| Crystal | Symmetry | Case | Functional | Remark | Result |
|---|---|---|---|---|---|
| Y6RhTe5 | C2/m | - | ML-r²SCAN | - | estimated band gap 0.00 eV |
| Ni2Mn3O8 | Imm2 | neutral O vacancy, O-rich | ML-r²SCAN | - | E$_f$ 3.03 eV |
| GaCr$_7$TaY$_2$ | No. 229 | - | ML-r²SCAN | - | α$_V$/3 at 300 K 11.2 10⁻⁶/K |
| HfRu (110) [Pm$\bar{3}$m]/Ba$_2$ZnN$_2$ (101) [I4/mmm] | - | - | ML-r2SCAN+rVV10 with HSE06 band edges | this method failed a lab check | φ$_{Bn}$ 0.24 eV |